ML estimates for possibly hypothetical materials

amorphous Si17As18Se37S28 | an ML model of a learned potential | mass density: 3.00 g/cm³
BaAg2O4 [I4_1/amd] | ML-r²SCAN | clamped-ion permittivity ε_∞ computed with the r2SCAN functional: 5.49
Hf–Si–O–N glass (21.7 at.% Hf, 15.7 at.% Si, 38.2 at.% O and 24.4 at.% N) | ML-r²SCAN with HSE06's shift (remark: a learned potential made the glass; this method failed a lab check) | estimated Tauc gap: 3.93 eV
film of ZrNi2Si2 on O-terminated diamond(100) | ML-r²SCAN | specific interfacial energy: -3.18 J m-2
Ag2Al2SeS3 [C2], neutral Al vacancy, Al-rich | ML-r²SCAN | E_f: 5.84 eV
Ti4SiC3 MAX phase | ML-PBEsol | bulk elastic modulus: 212 GPa
trirutile Fe2TeO6, (110) slab, from the bulk band edges | ML-HSE06 | ionization energy: 8.66 eV
PtY4Te3 [Cmmm], neutral platinum monovacancy (VPt), in the platinum-rich limit | ML-r²SCAN | E_f: 3.19 eV
Ga–Sn–K–O glass (25 at.% Ga, 10.9 at.% Sn, 3.1 at.% K and 60.9 at.% O) | ML-r²SCAN+rVV10 (remark: a learned potential made the glass) | Young's modulus: 112 GPa
Ni4B2Se6O25 [P-3] | ML-r²SCAN+U | shear modulus of elasticity: 42.1 GPa
NiCdMg3Ca2S7 [Pc], neutral cadmium monovacancy (VCd), in the cadmium-rich limit | ML-r²SCAN | E_f: 2.92 eV
Ga5As3S3 [Cm], (010) slab | ML-r²SCAN | ionization energy: 5.84 eV